At the ML-HSE06 + spin-orbit coupling level, the Al₀.₅₆₂₅In₀.₄₃₇₅As/AlP₀.₄₃₇₅As₀.₅₆₂₅ heterojunction, pseudomorphic on Si₀.₇₁₈₇₅Ge₀.₂₈₁₂₅(001) (remark: this method failed a lab check) shows an electron barrier from the first layer into the second of -0.21 eV.
At the ML-HSE06 + spin-orbit coupling level, the Ga₀.₃₇₅In₀.₆₂₅As/GaSb₀.₅As₀.₅ heterojunction, pseudomorphic on AlAs₀.₂₅Sb₀.₇₅(001) (remark: this method failed a lab check) shows an electron barrier from the first layer into the second of 0.44 eV.
At the ML-HSE06 + spin-orbit coupling level, the Ga₀.₂₅In₀.₇₅As/indium phosphide heterojunction, pseudomorphic on InSb(001) (remark: this method failed a lab check) shows an electron barrier from the first layer into the second of 0.43 eV.
According to ML-HSE06 + spin-orbit coupling, the GaSb₀.₉₃₇₅As₀.₀₆₂₅/Ga₀.₃₁₂₅Al₀.₆₈₇₅Sb heterojunction, pseudomorphic on ZnTe(001) (remark: this method failed a lab check) has an electron barrier from the first layer into the second of 0.47 eV.
According to ML-HSE06 + spin-orbit coupling, the Al₀.₈₁₂₅In₀.₁₈₇₅As/In₀.₁₂₅Al₀.₈₇₅P₀.₈₁₂₅Sb₀.₁₈₇₅ heterojunction, pseudomorphic on InP(001) (remark: this method failed a lab check) has an electron barrier from the first layer into the second of -0.33 eV.
At the ML-HSE06 + spin-orbit coupling level, the Sn₀.₁₂₅Ge₀.₈₇₅/Ge₀.₂₈₁₂₅Si₀.₇₁₈₇₅ heterojunction, pseudomorphic on Si₀.₀₃₁₂₅Ge₀.₉₆₈₇₅(001) (remark: this method failed a lab check) shows an electron barrier from the first layer into the second of -0.47 eV.
According to ML-HSE06 + spin-orbit coupling, the In₀.₂₅Al₀.₇₅As₀.₆₂₅P₀.₃₇₅/Al₀.₄₃₇₅In₀.₅₆₂₅As heterojunction, pseudomorphic on GaP₀.₆₈₇₅Sb₀.₃₁₂₅(001) (remark: this method failed a lab check) has an electron barrier from the first layer into the second of -0.11 eV.
According to ML-HSE06 + spin-orbit coupling, the MgTe₀.₁₂₅Se₀.₈₇₅/indium arsenide heterojunction, pseudomorphic on GaSb(110) (remark: this method failed a lab check) has an electron barrier from the first layer into the second of -1.28 eV.
At the ML-HSE06 + spin-orbit coupling level, the magnesium sulfide/Zn₀.₄₃₇₅Hg₀.₅₆₂₅S heterojunction, pseudomorphic on Ge(110) (remark: this method failed a lab check) shows an electron barrier from the first layer into the second of -1.58 eV.
At the ML-HSE06 + spin-orbit coupling level, the zinc telluride/In₀.₅₆₂₅Ga₀.₄₃₇₅As₀.₁₂₅P₀.₅₆₂₅Sb₀.₃₁₂₅ heterojunction, pseudomorphic on InAs(001) (remark: this method failed a lab check) shows an electron barrier from the first layer into the second of -1.09 eV.
At the ML-HSE06 + spin-orbit coupling level, the Ge₀.₉₆₈₇₅Si₀.₀₃₁₂₅/GaSb₀.₃₁₂₅P₀.₆₈₇₅ heterojunction, pseudomorphic on Si(001) (remark: this method failed a lab check) shows an electron barrier from the first layer into the second of 0.08 eV.
According to ML-HSE06 + spin-orbit coupling, the In₀.₅Ga₀.₅As₀.₉₃₇₅P₀.₀₆₂₅/gallium arsenide heterojunction, pseudomorphic on InP(001) (remark: this method failed a lab check) has an electron barrier from the first layer into the second of 0.18 eV.